formula, symmetry, system, theory, remark, result
NbPt2 on O-terminated diamond(111), -, -, ML-r²SCAN, -, interfacial energy σ -2.85 J m-2
Ti5Ga3, P63/mcm, (10-10) surface, ML-r²SCAN, -, γ_surf 2.06 J m-2
GaOH(11-2) surface, "P2_1/c, monoclinic", from the bulk band edges, ML-r²SCAN, -, ionization potential (IP) 6.93 eV
"KxNa1−xTaO3 (x = 0.5)/K0.5Na0.5Nb0.5Sb0.5O3, coherently strained to (001)-oriented KNbO3", -, -, an ML model of a dielectric-dependent hybrid + spin-orbit coupling, this method failed a lab check, E_c(second layer) - E_c(first layer) 0.39 eV